At the ML-r²SCAN with HSE06's shift level, amorphous Si78Zr22 oxynitride with 5% N (remark: a learned potential made the glass; this method failed a lab check) shows a predicted Tauc gap of 5.4 eV.

At the ML-r²SCAN with HSE06's shift level, amorphous Ge$_3$Sb$_{16}$Se$_{81}$ (remark: a learned potential made the glass; this method failed a lab check) shows a predicted Tauc gap of 1.3 eV.

At the ML-r²SCAN with HSE06's shift level, amorphous Ta35Te65 (remark: a learned potential made the glass; this method failed a lab check) shows a predicted Tauc gap of 1.5 eV.

According to ML-r²SCAN with HSE06's shift, amorphous Ti$_{0.92}$Te$_{0.08}$O$_2$ (remark: a learned potential made the glass; this method failed a lab check) has a predicted Tauc gap of 3.8 eV.

At the ML-r²SCAN with HSE06's shift level, amorphous As$_{43}$Ge$_{38}$Sn$_{19}$ (remark: a learned potential made the glass; this method failed a lab check) shows a predicted Tauc gap of 0.3 eV.

According to ML-r²SCAN with HSE06's shift, amorphous La$_{0.58}$Si$_{0.24}$Hf$_{0.18}$O$_{1.71}$ (remark: a learned potential made the glass; this method failed a lab check) has a predicted Tauc gap of 5.7 eV.

At the ML-r²SCAN with HSE06's shift level, amorphous As48Ge11Se41 (remark: a learned potential made the glass; this method failed a lab check) shows a predicted Tauc gap of 1.3 eV.

At the ML-r²SCAN with HSE06's shift level, amorphous Ta$_{0.7}$Ga$_{0.3}$O$_{2.2}$ (remark: a learned potential made the glass; this method failed a lab check) shows a predicted Tauc gap of 4.8 eV.